Estimated by a model fitted to DFT

Formula; Symmetry; Case; Functional; Result
monoclinic HfO2; -; extra Li atom between lattice sites and one Li atom in an interstitial position on neighbouring sites; ML-HSE06; binding energy (positive if they attract) (Li_i(-1) + Li_i(+1) → Li_i–Li_i(0)) 0.75 eV
diamond cubic Si; Fd-3m; Co_i-O_i complex; ML-HSE06; energy lowering upon pairing, Co_i(0) + O_i(0) → Co_i–O_i(0) 0.39 eV
alpha-quartz SiO2; -; interstitial Cu next to interstitial Li; ML-estimated HSE06; pair binding energy for a Fermi level at mid-gap -0.99 eV
w-AlN; -; Al vacancy complexed with vanadium in an interstitial position; ML-HSE06; binding energy (> 0 is attractive) for (V_Al-vanadium_i)^{+1} formed from V_Al^{-1} + vanadium_i^{+2} 4.98 eV
4H-SiC; -; nearest-neighbor pair of a F_i interstitial and As substituting for C; ML-HSE06; energy released by the reaction As_C(+1) + F_i(+1) → As_C–F_i(+2) -0.36 eV